Calculated results with some random noise added

According to approximate DFT-HSE06, tantalum substituting for hafnium paired with yttrium substituting for hafnium in HfO2 (Pca2_1, No. 29) (remark: some electrons of Ta_Hf–Y_Hf(-3) may be the host's own) has a complex binding energy (Ta_Hf′′ + Y_Hf′ -> (Ta_Hf–Y_Hf)′′′, positive = bound) of -0.24 eV.
According to approximate DFT-HSE06, Mg on B's site next to Mg on B's site in BN (F-43m) has a (−/0) acceptor level above the valence band of 0.72 eV.